NaCd$_2$InSe$_4$ (110) [I$\bar{4}$2m] (from the bulk band edges) was studied in ML-r2SCAN+rVV10, where its IP equals 5.92 eV.